Machine-learning estimates for real and hypothetical materials (not simulated directly).

crystal & space group & functional & remark & hydrostatic pressure coefficient of the energy gap [meV/GPa] \\
\hline
F6 Ir1 Sr1 & #148 & ML-r²SCAN & - & -23 \\
Lu1 Ni9 O19 Ti3 Zn2 & #1 & ML-r²SCAN+U & - & -8 \\
Ba1 Mo1 O4 & #14 & ML-r²SCAN+U & - & -4 \\
Cl9 Nb2 Rb3 & #194 & ML-r²SCAN+rVV10 & - & -32 \\
Hg1 S2 Zn1 & #156 & ML-r²SCAN & - & 32 \\
BaCa3Ti4O12 & I4mm & ML-r²SCAN & - & 9 \\
Ba2NiGe6O9 & R32 & ML-r²SCAN & - & -20 \\
I1 S1 Sb1 Sn1 Te1 & #166 & ML-r²SCAN+rVV10 & - & -60 \\
Ge1 S4 Tl2 & #12 & ML-r²SCAN & - & -128 \\
Bi2 F1 O4 Sm1 & #2 & ML-r²SCAN & 4f levels left out & -49 \\
O9 Si3 Sr1 Ti1 & #159 & ML-r²SCAN & - & 36 \\
Cl1 O6 Pb1 Rb1 & #182 & ML-r²SCAN & - & 63 \\
Cl1 F1 Mn1 O4 Sb1 Sr1 & #14 & ML-r²SCAN+U & - & -9 \\
Ca5Sn5B10S12O18 & P1 & ML-r²SCAN+U & - & 23 \\
C₆H₈MnN₁₀S₂ & #41 & ML-r²SCAN+rVV10 & - & -136 \\
Se3 Si1 & #2 & ML-r²SCAN+rVV10 & - & -140 \\